Crystal; Space group; Case; Theory; Median lifetime (heat carriers) [ps]
MnPdF4; I4/mcm; at a temperature of 300 K; ML-r²SCAN; 5
Mg5ZrMnS8; C2/m; at a temperature of 300 K; ML-r2SCAN+rVV10; 6
YAlN2; Pnma; at a temperature of 300 K; ML-r²SCAN; 12
Gd4YPSe5S6; P2; at a temperature of 300 K; ML-r2SCAN+rVV10; 7
Ba2UZnCuAs4; Cmc2_1; at a temperature of 300 K; ML-r²SCAN; 16
Ca3TbRhO6; R-3c; at a temperature of 300 K; ML-r²SCAN; 3.6
BaMn2Sb2; P-3m1; at a temperature of 300 K; ML-r2SCAN+rVV10; 21
RuPdSbO6; P-31c; at a temperature of 300 K; ML-r2SCAN+U; 19
FeCe2TlO8; Cmmm; at a temperature of 300 K; ML-r2SCAN+U; 4
ordered Mg0.2Cd0.8S; P3m1; at a temperature of 300 K; ML-r²SCAN; 43
S3Sb2; P-3m1; at 300 K; ML-r2SCAN+rVV10; 4
SrCeN2; R-3m; at a temperature of 300 K; ML-r²SCAN; 6
SrPdF4; I4/mcm; at 300 K; ML-r²SCAN; 15
Ba15In2Ga12Te12Se3S21; Imm2; at 300 K; ML-r2SCAN+rVV10; 14
MgSi23; Pm; at a temperature of 300 K; ML-r²SCAN; 22
NdInO3; R3c; at a temperature of 300 K; ML-r²SCAN; 18
Cs2PdSi2; Cmcm; at 300 K; ML-r2SCAN+rVV10; 4.0
CuSbRhF6; P4_2nm; at a temperature of 300 K; ML-r²SCAN; 2.9
Bi2SeO6; P321; at a temperature of 300 K; ML-r²SCAN; 5
Ba3CdS4; Cmmm; at a temperature of 300 K; ML-r2SCAN+rVV10; 8
BiMnSe2Br; Pnma; at a temperature of 300 K; ML-r2SCAN+rVV10; 10
Sr2NdSbO6; C2/c; at a temperature of 300 K; ML-r²SCAN; 5
Si4Te2PdBr2; P2_1/c; at a temperature of 300 K; ML-r2SCAN+rVV10; 13
RaNiF4; I4_1/amd; at a temperature of 300 K; ML-r²SCAN; 5
SnSbF7; P-1; at a temperature of 300 K; ML-r2SCAN+U; 1.6
LuBiO3; R-3c; at 300 K; ML-r²SCAN; 10
Na2UF8; I4/mmm; at 300 K; ML-r²SCAN; 2.5
Cd2OS; Pmn2_1; at a temperature of 300 K; ML-r2SCAN+rVV10; 16
Mg2CrP3O8; R-3; at a temperature of 300 K; ML-r2SCAN+U; 10
CsCeAuSe3; Cmcm; at a temperature of 300 K; ML-r2SCAN+rVV10; 11
Mg2Al2S5; P-3m1; at a temperature of 300 K; ML-r2SCAN+rVV10; 10
AgS2; Cc; at a temperature of 300 K; ML-r2SCAN+rVV10; 7